Output of a DFT surrogate for real and hypothetical materials:

With ML-r²SCAN with spin–orbit coupling, we obtain for Zn14AuInS16 [I-42m] a CB spin-splitting coefficient α of 0.069 eV Å. With ML-r²SCAN with spin–orbit coupling, we obtain for monoclinic Bi2AcCs3Te6 [No. 12] a CB spin-splitting coefficient α of 0.000 eV Å. With ML-r²SCAN with spin–orbit coupling, we obtain for Mg2(AsO4)(OH) [Pnnm] a CB spin-splitting coefficient α of 0.000 eV Å. Calculations on monoclinic C4H6B12Ti2I12N2 [No. 12] with ML-r²SCAN with spin–orbit coupling yield a CB spin-splitting coefficient α of 0.000 eV Å. With ML-r²SCAN with spin–orbit coupling, we obtain for monoclinic Hg2Ba2P3 [No. 12] a CB spin-splitting coefficient α of 0.000 eV Å. Calculations on monoclinic Y2NH3 [No. 6] with ML-r²SCAN with spin–orbit coupling yield a CB spin-splitting coefficient α of 0.076 eV Å. Calculations on triclinic C12H15ClN2OMn [No. 2] with ML-r²SCAN with spin–orbit coupling yield a CB spin-splitting coefficient α of 0.000 eV Å. Calculations on monoclinic Tl2SHCl [No. 11] with ML-r²SCAN with spin–orbit coupling yield a CB spin-splitting coefficient α of 0.000 eV Å. Calculations on rhombohedral Cs2N2S [No. 166] with ML-r²SCAN with spin–orbit coupling yield a CB spin-splitting coefficient α of 0.000 eV Å. Calculations on orthorhombic K2PO3Cl [No. 62] with ML-r²SCAN with spin–orbit coupling yield a CB spin-splitting coefficient α of 0.000 eV Å. Calculations on orthorhombic Rb2PH [No. 62] with ML-r²SCAN with spin–orbit coupling yield a CB spin-splitting coefficient α of 0.000 eV Å. With ML-r²SCAN with spin–orbit coupling, we obtain for Ta5H7Br3OS2 [P-1] a CB spin-splitting coefficient α of 0.000 eV Å.